A fitted model's guesses for real and hypothetical materials

Compound, Theory, Remark, Work of separation [J/m²]
I41/amd ScVO4(101) on Fd-3m Ge(100), ML-r2SCAN+rVV10, this method failed a lab check, 0.74
lead sulfide (100) (Fm-3m) on top of cadmium telluride (110) (F-43m), ML-r2SCAN+rVV10, this method failed a lab check, 0.32
LaMg₃ (110) (Fm-3m) on top of zinc gallate (100) (Fd-3m), ML-r2SCAN+rVV10, this method failed a lab check, 3.12
strontium metavanadate (100) (Pnma) on top of hafnium oxide (100) (Pca2₁), ML-r2SCAN+rVV10, this method failed a lab check, 0.59
"P4/nmm NdOBr(001) on Pm-3m BaSnO3(110), fit 2", ML-r2SCAN+rVV10, this method failed a lab check, 0.47
Fm-3m KBr(100) on R-3m LiPb(01-12), ML-r2SCAN+rVV10, this method failed a lab check, 0.36
SrPd₂ (110) (Fd-3m) on top of lanthanum monoselenide (100) (Fm-3m), ML-r2SCAN+rVV10, this method failed a lab check, 1.76
germanium dioxide (110) (P4₂/mnm) on top of calcium stannate (010) (Pnma), ML-r2SCAN+rVV10, this method failed a lab check, 1.52